crystal	method	remark	work of separation W_sep [J m⁻²]
ZnGeN2(010) (Pna21) with a CaSnO3(001) (Pnma) overlayer	ML-r2SCAN+rVV10	this method failed a lab check	2.4